Estimates, from a fitted model

Columns: ML-estimated lattice constant a [ångströms]; ML-estimated volume per atom [Å³ per atom]; ML-estimated thermal conductivity λ [W/mK]; ML-estimated Debye temperature [K]
trigonal Au₀.₅Pd₀.₅Te₂ (P-3m1) | 4.18 26 7.5 186
LaCo4Cu3O12 (Im-3) | 7.4 9.6 6.6 565
ZrZn2O4 (Fd-3m) | 8.7 11.7 3.86 484
NiAs0.95P0.05 (P63/mmc) | 3.73 14.1 21.5 339
12R-Ba₄ZrRu₃O₁₂ | 5.60 13.9 1.36 346
cubic LiSr₄(GaN₂)₃ (Im-3m) | 7.2 15.0 2.62 417
tetragonal LuCo₂Si₄ (I4/mmm) | 5.98 14.2 15.5 480
tetragonal Rb₃SnF₅ (P4₁) | 7.6 22 0.73 183